Properties predicted by machine learning (not simulated directly)

[ML-r²SCAN] La3YZn6Ga2Au12 (space group I-42m): K0 = 101 GPa
[ML-r2SCAN+rVV10] Cd₂Zn₃InGa₄As₅S₅ (space group Pmm2, orthorhombic): K0 = 71 GPa
[ML-r2SCAN+rVV10] NaSi₇Ge₂₄Te₃₉ (space group P3m1, trigonal): K0 = 30.0 GPa
[ML-PBEsol] Ir₂CuSi₂Rh (space group Pmma, orthorhombic): K0 = 256 GPa
[ML-r2SCAN+rVV10] Rb2LiCa2AgTe4 (space group Cm): K0 = 25.9 GPa
[ML-r²SCAN] HfZr₅Zn₆ (space group Cmmm, orthorhombic): K0 = 115 GPa
[ML-r²SCAN] Pd₆PtCu (space group I4̄m2, tetragonal): K0 = 191 GPa
[ML-r²SCAN] Ba2Rh4Ga3Si (space group I-42d): K0 = 76 GPa